Calculated results with some random noise added

α-Al2O3, V_O-V_O pair
functional: approximate HSE06
binding energy associated with v_O(0) + v_O(0) → v_O–v_O(0): 0.41 eV

4H-SiC, 1NN complex of one P atom in place of a host C atom with the F-on-C substitution
functional: approximate HSE06
fixed-charge binding energy for F_C(0) + P_C(+1) → F_C–P_C(+1): 1.08 eV

Hf0.5Zr0.5O2 in hafnia's polar orthorhombic form, with Hf and Zr in alternate (001) planes, silicon in place of one hafnium atom next to an oxygen atom at an interstitial site
functional: approximate HSE06
remark: the host may rearrange around O_i(+2)
binding energy (positive if they attract) (Si_Hf(0) + O_i(+2) → Si_Hf–O_i(+2)): 1.15 eV

silicon, nearest-neighbour configuration of the B-on-Si substitution and P on the Si sublattice
functional: approximate HSE06
binding energy (positive if they attract) (B_Si(-1) + P_Si(+1) → B_Si–P_Si(0)): -0.05 eV

monoclinic ZrO2 [P21/c], nearest-neighbour pair of the Ta_Zr substitutional defect and a single O interstitial
functional: approximate HSE06
remark: Ta_Zr–O_i(-2) is lower with its parts further apart
binding energy of the complex formed via Ta_Zr(0) + O_i(-2) → Ta_Zr–O_i(-2): -0.23 eV

bixbyite In2O3, Ti atom occupying an In site beside a Si_In substitution
functional: approximate HSE06
energy released by the reaction Si_In(+1) + Ti_In(+1) + h⁺ → Si_In–Ti_In(+3): 0.53 eV

hafnon, HfSiO4, N occupying one O site next to La substituting for Hf
functional: approximate HSE06
remark: the host may rearrange around La_Hf–N_O(+3)
complex binding energy, La_Hf(-1) + N_O(+4) → La_Hf–N_O(+3): 1.62 eV